{"compound": "Im-3m Mo(110) on P-3m1 BaMg2Sb2(10-11)", "method": "ML-r²SCAN+rVV10 with HSE06 band edges", "remark": "this method failed a lab check", "electron injection barrier [eV]": 0.2}
{"compound": "Cu₁₅Si₄(100) contact on Pr₂O₂Te(101)", "method": "ML-r²SCAN+rVV10 with HSE06 band edges", "remark": "this method failed a lab check; 4f levels left out", "electron injection barrier [eV]": 1.3}
{"compound": "TiN(100) contact on InP(110)", "method": "ML-r²SCAN+rVV10 with HSE06 band edges", "remark": "this method failed a lab check", "electron injection barrier [eV]": 0.4}
{"compound": "Fm-3m Ag(110) on I41/a CaZnF4(112)", "method": "ML-r²SCAN+rVV10 with HSE06 band edges", "remark": "this method failed a lab check", "electron injection barrier [eV]": 2.1}
{"compound": "Au(100) contact on GeAsSe(001)", "method": "ML-r²SCAN+rVV10 with HSE06 band edges", "remark": "this method failed a lab check", "electron injection barrier [eV]": 0.7}
{"compound": "PdCoO₂(011̄2) contact on BeO(101̄0)", "method": "ML-r²SCAN+rVV10 with HSE06 band edges", "remark": "this method failed a lab check", "electron injection barrier [eV]": 5.6}
{"compound": "RuO₂(110) contact on BaSiN₂(010)", "method": "ML-r²SCAN+rVV10 with HSE06 band edges", "remark": "this method failed a lab check", "electron injection barrier [eV]": 3.8}
{"compound": "Fm-3m ZrB12(100) on Pnma Sb2Se3(100)", "method": "ML-r²SCAN+rVV10 with HSE06 band edges", "remark": "this method failed a lab check", "electron injection barrier [eV]": 0.5}
{"compound": "ZrIr₃(100) contact on SrTiN₂(001)", "method": "ML-r²SCAN+rVV10 with HSE06 band edges", "remark": "this method failed a lab check", "electron injection barrier [eV]": 0.1}
{"compound": "P63/mmc Mg(0001) on P-1 HfZrO4(110) [baddeleyite (110)]", "method": "ML-r²SCAN+rVV10 with HSE06 band edges", "remark": "this method failed a lab check", "electron injection barrier [eV]": 0.9}
{"compound": "InTe(100) contact on Ag₂SO₄(001)", "method": "ML-r²SCAN+rVV10 with HSE06 band edges", "remark": "this method failed a lab check", "electron injection barrier [eV]": 1.3}
{"compound": "Ti₂AlN(0001) contact on SiO₂(101) [P4₁2₁2]", "method": "ML-r²SCAN+rVV10 with HSE06 band edges", "remark": "this method failed a lab check", "electron injection barrier [eV]": 2.2}
{"compound": "R-3m Sb(0001) on Pnma SnSe(100)", "method": "ML-r²SCAN+rVV10 with HSE06 band edges", "remark": "this method failed a lab check", "electron injection barrier [eV]": 0.5}
{"compound": "TiAl(101) contact on Bi₂O₂Te(103)", "method": "ML-r²SCAN+rVV10 with HSE06 band edges", "remark": "this method failed a lab check", "electron injection barrier [eV]": -0.5}
{"compound": "PdTe₂(0001) contact on AlSb(100), coincidence cell 2", "method": "ML-r²SCAN+rVV10 with HSE06 band edges", "remark": "this method failed a lab check", "electron injection barrier [eV]": 1.1}
{"compound": "Nb₄AlC₃(0001) contact on Bi₄Si₃O₁₂(110)", "method": "ML-r²SCAN+rVV10 with HSE06 band edges", "remark": "this method failed a lab check", "electron injection barrier [eV]": 2.1}
{"compound": "Ni₃Sn₄(001) contact on SrZn₂As₂(0001)", "method": "ML-r²SCAN+rVV10 with HSE06 band edges", "remark": "this method failed a lab check", "electron injection barrier [eV]": 0.7}
{"compound": "Sb₂Te(0001) contact on Y₃Al₅O₁₂(110)", "method": "ML-r²SCAN+rVV10 with HSE06 band edges", "remark": "this method failed a lab check", "electron injection barrier [eV]": 2.9}
{"compound": "V₃Sb(100) contact on Li₃P(101̄0), coincidence cell 4", "method": "ML-r²SCAN+rVV10 with HSE06 band edges", "remark": "this method failed a lab check", "electron injection barrier [eV]": -0.1}
{"compound": "YGa₂(0001) contact on GeS(100)", "method": "ML-r²SCAN+rVV10 with HSE06 band edges", "remark": "this method failed a lab check", "electron injection barrier [eV]": 0.4}
{"compound": "Tc(101̄0) contact on Li₂AgSb(110)", "method": "ML-r²SCAN+rVV10 with HSE06 band edges", "remark": "this method failed a lab check", "electron injection barrier [eV]": 0.8}
{"compound": "Mo₃B₂(201) contact on SiC₂N₄(111)", "method": "ML-r²SCAN+rVV10 with HSE06 band edges", "remark": "this method failed a lab check", "electron injection barrier [eV]": 2.8}
{"compound": "Fm-3m Al(111) on P-3m1 BaMg2Bi2(10-11)", "method": "ML-r²SCAN+rVV10 with HSE06 band edges", "remark": "this method failed a lab check", "electron injection barrier [eV]": 0.5}
{"compound": "Mg(0001) contact on Ba₄As₂O(001)", "method": "ML-r²SCAN+rVV10 with HSE06 band edges", "remark": "this method failed a lab check", "electron injection barrier [eV]": 0.1}
{"compound": "RuB₂(001) contact on InP(100), coincidence cell 2", "method": "ML-r²SCAN+rVV10 with HSE06 band edges", "remark": "this method failed a lab check", "electron injection barrier [eV]": 0.5}
{"compound": "Ta₅Ge₃(101) contact on BaS(100)", "method": "ML-r²SCAN+rVV10 with HSE06 band edges", "remark": "this method failed a lab check", "electron injection barrier [eV]": 0.3}
{"compound": "CuAl₂(101) contact on MgSb₂O₆(100)", "method": "ML-r²SCAN+rVV10 with HSE06 band edges", "remark": "this method failed a lab check", "electron injection barrier [eV]": -0.3}
{"compound": "PaIr₃(110) contact on AlGaN₂(100) [wurtzite (11-20)]", "method": "ML-r²SCAN+rVV10 with HSE06 band edges", "remark": "this method failed a lab check", "electron injection barrier [eV]": 2.2}
{"compound": "Fm-3m Pd(100) on P-3m1 CaI2(0001)", "method": "ML-r²SCAN+rVV10 with HSE06 band edges", "remark": "this method failed a lab check", "electron injection barrier [eV]": 1.6}
{"compound": "Ti(101̄1) contact on CuBSe₂(110)", "method": "ML-r²SCAN+rVV10 with HSE06 band edges", "remark": "this method failed a lab check", "electron injection barrier [eV]": 1.2}
{"compound": "Pr(0001) contact on InBO₃(101̄1)", "method": "ML-r²SCAN+rVV10 with HSE06 band edges", "remark": "this method failed a lab check; 4f levels left out", "electron injection barrier [eV]": 0.4}
{"compound": "CuTe(001) contact on RbFeTe₂(101̄1) [R3̄m]", "method": "ML-r²SCAN+rVV10 with HSE06 band edges", "remark": "this method failed a lab check", "electron injection barrier [eV]": 0.8}